As29Ge22Sn11Te38 glass; ML-r2SCAN with HSE06's shift (remark: a learned potential made the glass; this method failed a lab check); estimated Tauc gap: 0.42 eV
Ge13S34Sb20Te33 glass; ML-r2SCAN with HSE06's shift (remark: a learned potential made the glass; this method failed a lab check); estimated Tauc gap: 1.03 eV
amorphous Hf86Si14 oxide; ML-r2SCAN with HSE06's shift (remark: a learned potential made the glass; this method failed a lab check); estimated Tauc gap: 5.60 eV
Al0.71Si0.24B0.05OxNy glass (N/(N+O) = 0.66); ML-r2SCAN with HSE06's shift (remark: a learned potential made the glass; this method failed a lab check); estimated Tauc gap: 4.46 eV
amorphous Si89Zr11 oxynitride with 81% N; ML-r2SCAN with HSE06's shift (remark: a learned potential made the glass; this method failed a lab check); estimated Tauc gap: 3.60 eV
In25S50Se14Si11 glass; ML-r2SCAN with HSE06's shift (remark: a learned potential made the glass; this method failed a lab check); estimated Tauc gap: 1.97 eV
amorphous Al52Zr21Pb16Ta11 oxide; ML-r2SCAN with HSE06's shift (remark: a learned potential made the glass; this method failed a lab check); estimated Tauc gap: 4.45 eV
Hf0.31Y0.29La0.26Si0.14OxNy glass (N/(N+O) = 0.09); ML-r2SCAN with HSE06's shift (remark: a learned potential made the glass; this method failed a lab check); estimated Tauc gap: 4.43 eV